Within ML-r²SCAN, NiGeO$_3$ [Pnma, no. 62] is found to have a 11 component of the elastic stiffness tensor in Voigt notation of 375 GPa.
Within ML-r²SCAN, Sn$_3$AsS$_2$O$_2$F$_3$ [P2$_1$/c, no. 14] is found to have a F$_{vib}$(600 K) of -137 meV/atom.
KSbCl$_{14}$ [P1, no. 1] was studied in ML-r²SCAN, where its r2SCAN band gap without spin-orbit coupling equals 2.02 eV.
Zr$_2$ScV$_2$ [P4/mbm, no. 127] was studied in ML-r²SCAN, where its density of states at the Fermi energy equals 0.95 per eV per atom.